Calculated results with some random noise added

wurtzite GaN, Sn_i carrying total charge +4; approximate r2SCAN (remark: In r2SCAN a form with the displaced host atom further from the guest, or the host further rearranged, lies up to 0.5 eV below the lowest compact form); migration barrier (within the (0 0 1) plane): 2.08 eV
α-quartz SiO2, Sn_Si-F_i complex; approximate HSE06 (remark: Sn_Si–F_i(+1) can rearrange into a lower defect; Sn_Si–F_i can rearrange into a lower defect; the host may rearrange around Sn_Si–F_i(+1)); transition level above valence band (+1/0): 0.64 eV
monoclinic HfO2 in P21/c, first-neighbour pair formed by one Ti atom in place of a host Hf atom and Sc on the Hf sublattice; approximate HSE06 (remark: the host may rearrange around Sc_Hf–Ti_Hf(+1)); thermodynamic charge transition level (+1/0) from the valence band: 0.4 eV
bixbyite In2O3, 0 state of interstitial He atoms; approximate r2SCAN; migration barrier (in all three dimensions): 0.71 eV
Si3N4 in P63/m, mobile interstitial Li in the +1 charge state, β-phase; approximate r2SCAN; migration barrier (along [0 0 1]): 0.12 eV
diamond, Si on C's site next to Si on C's site; approximate HSE06; E_B (neutral): -2.75 eV
α-quartz GeO2 in P3121, Hf_Ge substitutional defect paired with substitutional Si on the Ge site at nearest-neighbour distance; approximate HSE06; +1/0 thermodynamic level (from VBM): 0.24 eV
zinc-blende SiGe in F-43m, missing Ge atom, an ordered alloy; approximate HSE06 (remark: v_Ge(-1) can rearrange into a lower defect; v_Ge(-2) can rearrange into a lower defect); -1/-2 ionization level above the VBM: 0.5 eV